ML-r²SCAN with HSE06's shift predicts that amorphous Al53B34Ti13 oxide (remark: a learned potential made the glass; this method failed a lab check) has a predicted optical gap E_opt from Tauc extrapolation of 4.3 eV.

ML-r²SCAN with HSE06's shift gives non-crystalline Se55In35Ge10 (remark: a learned potential made the glass; this method failed a lab check) a predicted optical gap E_opt from Tauc extrapolation of 1.0 eV.

ML-r²SCAN with HSE06's shift gives non-crystalline Al2O3-Na2O-P2O5-WO3 (32.1 mol% Na2O, 11.3 mol% WO3 and 9.4 mol% P2O5, balance Al2O3) (remark: a learned potential made the glass; this method failed a lab check) a predicted optical gap E_opt from Tauc extrapolation of 5.2 eV.

ML-r²SCAN with HSE06's shift gives non-crystalline Mg0.2Se0.8 (remark: a learned potential made the glass; this method failed a lab check) a predicted optical gap E_opt from Tauc extrapolation of 1.7 eV.

ML-r²SCAN with HSE06's shift predicts that amorphous S73Y18Al9 oxide (remark: a learned potential made the glass; this method failed a lab check) has a predicted optical gap E_opt from Tauc extrapolation of 6.7 eV.

ML-r²SCAN with HSE06's shift predicts that non-crystalline HfO2-Al2O3-Ta2O5 (26.6 mol% Al2O3 and 17.3 mol% Ta2O5, balance HfO2) (remark: a learned potential made the glass; this method failed a lab check) has a predicted optical gap E_opt from Tauc extrapolation of 5.0 eV.

ML-r²SCAN with HSE06's shift predicts that non-crystalline TiO2-WO3-Ta2O5 (26.3 mol% WO3 and 5.3 mol% Ta2O5, balance TiO2) (remark: a learned potential made the glass; this method failed a lab check) has a predicted optical gap E_opt from Tauc extrapolation of 4.0 eV.

ML-r²SCAN with HSE06's shift gives amorphous In53As14Ge33 (remark: a learned potential made the glass; this method failed a lab check) a predicted optical gap E_opt from Tauc extrapolation of 0.3 eV.